crystal	symmetry	functional	refractive index at 589 nm (across c)
tetragonal Ac2GdYS2O4	P4mm	ML-r2SCAN shifted to the HSE06 gap	2.23